# A fitted model's guesses for materials that may not exist

orthorhombic BaCuLaSe$_{3}$ in Cmcm was studied in ML-r2SCAN+rVV10, where its band-gap shift per unit pressure equals -20 meV/GPa.
Within ML-r2SCAN+rVV10, rhombohedral Al$_{4}$CdSb$_{4}$Se in R3m is found to have a band-gap shift per unit pressure of 42 meV/GPa.
Within ML-DFT (r2SCAN), orthorhombic CuLaS$_{2}$SeSr in Cmcm is found to have a band-gap shift per unit pressure of 10 meV/GPa.
Within ML-r2SCAN+U, orthorhombic Mn$_{11}$Nb$_{4}$O$_{21}$ in Pbcn is found to have a band-gap shift per unit pressure of -34 meV/GPa.
Within ML-DFT (r2SCAN), K3Sc(YO4)2 in P-3 is found to have a band-gap shift per unit pressure of 17 meV/GPa.
Within ML-DFT (r2SCAN), trigonal Al$_{4}$Ba$_{5}$Ge$_{2}$O$_{7}$ in P$\bar{3}$1c is found to have a band-gap shift per unit pressure of 0 meV/GPa.
Within ML-r2SCAN+rVV10, La4Si2PO8Cl in P21 is found to have a band-gap shift per unit pressure of 13 meV/GPa.
monoclinic Bi$_{5}$Mn$_{2}$O$_{12}$ in C2/m was studied in ML-r2SCAN+U, where its band-gap shift per unit pressure equals 0 meV/GPa.
tetragonal Cl$_{4}$PtTl$_{2}$ in P4/mmm was studied in ML-r2SCAN+rVV10, where its band-gap shift per unit pressure equals -165 meV/GPa.
Within ML-r2SCAN+rVV10, CaGa2Te2S2 in Cccm is found to have a band-gap shift per unit pressure of -36 meV/GPa.
Within ML-DFT (r2SCAN), orthorhombic Ba$_{3}$InO$_{6}$ in Cmc2$_{1}$ is found to have a band-gap shift per unit pressure of -13 meV/GPa.
Within ML-DFT (r2SCAN), orthorhombic Lu$_{4}$O$_{4}$Se$_{3}$ in Amm2 is found to have a band-gap shift per unit pressure of 7 meV/GPa.
Nd3Si2Se8Cl in C2/c, no. 15 was studied in ML-DFT (r2SCAN) (remark: 4f levels left out), where its band-gap shift per unit pressure equals -11 meV/GPa.
trigonal CdMg$_{4}$Se$_{5}$ in P3m1 was studied in ML-DFT (r2SCAN), where its band-gap shift per unit pressure equals 55 meV/GPa.
Within ML-r2SCAN+rVV10, triclinic C$_{24}$H$_{16}$Cl$_{4}$Sn$_{2}$FeI$_{8}$ in P$\bar{1}$ is found to have a band-gap shift per unit pressure of -8 meV/GPa.